# Approximate values from a learned model for known or invented materials

1. Ca3La3Ti6Zn2 in Immm: ML-DFT (r2SCAN) incompressibility 41.2 GPa